Estimates for ideal, clean interfaces

Cu3Au (111) on fluorite-type calcium fluoride (110) | ML-estimated r2SCAN+rVV10 (remark: this method failed a lab check: a work of adhesion's change between two substrates) | work of separation: 0.55 J/m²
cubic Laves phase YRh2 (100)/cubic hafnium carbide (100) interface | ML-estimated r2SCAN+rVV10 | work of separation: 2.67 J/m²
C49 hafnium digermanide (021)/hexagonal LaGa2 (0001) interface | ML-estimated r2SCAN+rVV10 | work of separation: 2.46 J/m²
cubic potassium chloride (100)/trigonal CuScS2 (11-20) interface | ML-estimated r2SCAN+rVV10 | work of separation: 0.58 J/m²
orthorhombic nickel germanide (011)/wurtzite-stannite Cu2HgSiSe4 (010) interface | ML-estimated r2SCAN+rVV10 (remark: this method failed a lab check: work of separation) | work of separation: 0.78 J/m²
rhombohedral PdCoO2 (0001)/tetragonal ditantalum boride (101) interface | ML-estimated r2SCAN+rVV10 | work of separation: 5.37 J/m²
tetragonal ditungsten boride (211)/tetragonal molybdenum disilicide (101) interface | ML-estimated r2SCAN+rVV10 | work of separation: 4.48 J/m²
tetragonal titanium trialuminide (001)/hexagonal Pt2Si3 (10-10) interface | ML-estimated r2SCAN+rVV10 | work of separation: 2.97 J/m²
titanium disilicide (010) [Fddd]/cubic MgAg (110) interface | ML-estimated r2SCAN+rVV10 | work of separation: 1.94 J/m²
tetragonal niobium arsenide (001)/orthorhombic dinickel silicide (001) interface | ML-estimated r2SCAN+rVV10 | work of separation: 4.49 J/m²
NaCl-type thulium nitride (100)/rhombohedral copper aluminum oxide (01-12) interface | ML-estimated r2SCAN+rVV10 | work of separation: 0.89 J/m²
hexagonal titanium diboride (10-11)/cubic sodium sulfide (111) interface | ML-estimated r2SCAN+rVV10 (remark: this method failed a lab check: work of separation) | work of separation: 0.7 J/m²
defect chalcopyrite zinc aluminum telluride (100)/hexagonal lanthanum fluoride selenide (10-10) interface | ML-estimated r2SCAN+rVV10 | work of separation: 0.32 J/m²
tetragonal Ta2Ni (211)/tetragonal tribarium silicate (110) interface | ML-estimated r2SCAN+rVV10 (remark: this method failed a lab check: work of separation) | work of separation: 1.81 J/m²
bct indium (110)/hexagonal niobium disilicide (10-10) interface | ML-estimated r2SCAN+rVV10 | work of separation: 2.03 J/m²
body-centered cubic radium (110)/hexagonal Ta4AlC3 (0001) interface | ML-estimated r2SCAN+rVV10 | work of separation: 1.53 J/m²
scandium (0001) on trigonal boria-type boron oxide (01−11) | ML-estimated r2SCAN+rVV10 (remark: this method failed a lab check: a work of adhesion's change between two substrates) | work of separation: 1.37 J/m²
MAX-phase Zr2InN (0001)/hexagonal LaGa2 (10-11) interface | ML-estimated r2SCAN+rVV10 | work of separation: 2.83 J/m²
Co(0001) on SrF2(111) (fluorite structure) | ML-estimated r2SCAN+rVV10 (remark: this method failed a lab check: a work of adhesion's change between two substrates) | work of separation: 0.47 J/m²
tetragonal TiGa3 (101)/hexagonal barium nickelate (10-10) interface | ML-estimated r2SCAN+rVV10 (remark: this method failed a lab check: work of separation) | work of separation: 2.16 J/m²
Cmcm NbB(001) on Cmcm TiSi2(001) | ML-estimated r2SCAN+rVV10 | work of separation: 3.28 J/m²
hexagonal ZrNi3 (10-10)/cubic rubidium iodide (100) interface | ML-estimated r2SCAN+rVV10 (remark: this method failed a lab check: work of separation) | work of separation: 0.72 J/m²
P42/nmc ZrO2(001) on F-43m BeSe(110) | ML-estimated r2SCAN+rVV10 | work of separation: 1.51 J/m²
cubic ZrIr3 (100)/CuAu-I-type platinum manganese (101) interface | ML-estimated r2SCAN+rVV10 | work of separation: 4.75 J/m²